Neural-network predictions for known or invented materials (not simulated directly).

## Y12Mg4CuTe4Pd3 [P3m1, trigonal]
ML-r²SCAN results
enthalpy of formation: -0.8 eV per atom

## MgPd5Zn6 [Ibam, orthorhombic]
ML-r²SCAN results
unscreened plasma frequency: 6.2 eV

## ZrTiV8Ga3O24 [R3, rhombohedral]
ML-r2SCAN+U results
effective mass (holes): 11 m_0

## Ho3Ga2 [I4/mcm, tetragonal]
ML-r²SCAN results
remark: 4f levels left out
predicted bandgap: 0.0 eV

## TaRh [Pmma, orthorhombic]
ML-PBEsol + SOC results
ρ(300 K): 26 μΩ·cm

## BaB2O4 [Pbcn], neutral O vacancy, O-rich
ML-r²SCAN results
defect formation enthalpy ΔHf: 6.2 eV

## Li7NbO6 [R3]
ML-r²SCAN results
shear modulus: 64 GPa

## ZnYGaO4 [P21/m, monoclinic]
ML-r²SCAN results
shear modulus: 48 GPa

## TbCuAs2 [P4/nmm, tetragonal], (001) surface plane
ML-RPBE results
energy of adsorption of CH3 (GGA-RPBE): 0.6 eV

## Cs4Os2OCl10 [Pm, monoclinic]
ML-HSE06 results
predicted bandgap: 1.6 eV

## VH4Br3N [P-3, trigonal]
ML-r²SCAN results
electronic dielectric constant: 3.4

## InGd2CuS4 [Cmcm, orthorhombic], T = 300 K
ML-r²SCAN results
lattice thermal conductivity without isotope scattering: 1.4 W/m-K

## PbFCl [Pnma, orthorhombic]
ML-HSE06 results
electronic dielectric constant: 4.2

## SrRh4Sn2 [P42/mnm, tetragonal], (101) surface plane
ML-r²SCAN results
workfunction: 3.3 eV

## AgMnInTe3 [Cm]
ML-r²SCAN results
electronic dielectric constant: 8

## I2AlTe2 [P21, monoclinic], (100) surface plane
ML-r2SCAN+rVV10 results
VBM depth below vacuum: 5.7 eV